Output of a DFT surrogate for materials that may not exist (not simulated directly)

Formula, Theory, Remark, Formation energy [eV/atom]
amorphous Ga57Zr43 oxide, ML-r2SCAN+rVV10, a learned potential made the glass, -2.78
amorphous C70Sr30 at 2.052 g/cm³, ML-r2SCAN+rVV10, a learned potential made the glass, -0.18
a-Al₀.₇K₀.₃O₁.₂, ML-r2SCAN+rVV10, a learned potential made the glass, -2.99
a-Ta₀.₄₅Hf₀.₂₅Pb₀.₁₆Si₀.₁₄O₂.₀₆₅, ML-r2SCAN+rVV10, a learned potential made the glass, -3.03
a-In₀.₄₂Al₀.₃₅Zn₀.₂₃O₁.₃₈₅, ML-r2SCAN+rVV10, a learned potential made the glass, -2.25
"a-AlSiHfOxNy (Al:Si:Hf = 50:31:19, O:N = 50:50)", ML-r2SCAN+rVV10, a learned potential made the glass, -2.23
a-Ge₀.₂₁Sb₀.₂₉Se₀.₅, ML-r2SCAN+rVV10, a learned potential made the glass, -0.12
"a-InZrOxNy (In:Zr = 58:42, O:N = 56:44)", ML-r2SCAN+rVV10, a learned potential made the glass, -1.85
a-Zr₀.₆₇Hf₀.₂₂Ge₀.₁₁O₂, ML-r2SCAN+rVV10, a learned potential made the glass, -3.47
amorphous Ge12Sb12Se76, ML-r2SCAN+rVV10, a learned potential made the glass, -0.09
amorphous Si53Zn29P18 oxide, ML-r2SCAN+rVV10, a learned potential made the glass, -2.56
a-Si₀.₀₆P₀.₄₈C₀.₄₆ (2.369 g/cm3), ML-r2SCAN+rVV10, a learned potential made the glass, 0.27